Output of a DFT surrogate for possibly hypothetical materials

We ran ML-DFT (r2SCAN) on Tb2Fe2Sc intermetallic (Cmce) and found that its maximum ρλ over the transport axes is 42.3 ×10⁻¹⁶ Ω m².

We ran ML-DFT (r2SCAN) on Ag2InSn intermetallic (P21/m) and found that its maximum ρλ over the transport axes is 15.0 ×10⁻¹⁶ Ω m².

We ran ML-DFT (r2SCAN) on Ni2AgBPN (P1) and found that its maximum ρλ over the transport axes is 59 ×10⁻¹⁶ Ω m².

We ran ML-r2SCAN+rVV10 on Sb3PdSe8 (C2/m) and found that its maximum ρλ over the transport axes is 63 ×10⁻¹⁶ Ω m².

When BaEu2PtO5 (P-4b2) is calculated with ML-DFT (r2SCAN), the maximum ρλ over the transport axes is 138 ×10⁻¹⁶ Ω m².

We ran ML-DFT (r2SCAN) on the lanthanum calcium sulfide La8Ca5S (R3m) and found that its maximum ρλ over the transport axes is 90 ×10⁻¹⁶ Ω m².

When Sr2Pd2Pt (Cm) is calculated with ML-DFT (r2SCAN), the maximum ρλ over the transport axes is 54 ×10⁻¹⁶ Ω m².

We ran ML-r2SCAN+rVV10 on the lanthanum magnesium cobalt antimonide La2MgCoSb (P4/mmm) and found that its maximum ρλ over the transport axes is 29.6 ×10⁻¹⁶ Ω m².

We ran ML-DFT (r2SCAN) on Mn5Zn6Cr3Ga6Ni8Ir12 (Cm) and found that its maximum ρλ over the transport axes is 44.3 ×10⁻¹⁶ Ω m².

We ran ML-DFT (r2SCAN) on Ir3Ta4 intermetallic (R-3m) and found that its maximum ρλ over the transport axes is 15.5 ×10⁻¹⁶ Ω m².

When the vanadium gold germanide V5Au6Ge (Immm) is calculated with ML-DFT (r2SCAN), the maximum ρλ over the transport axes is 32.9 ×10⁻¹⁶ Ω m².

We ran ML-DFT (r2SCAN) on the tantalum iridium antimonide Ta3Ir2Sb2 (P-1) and found that its maximum ρλ over the transport axes is 34.6 ×10⁻¹⁶ Ω m².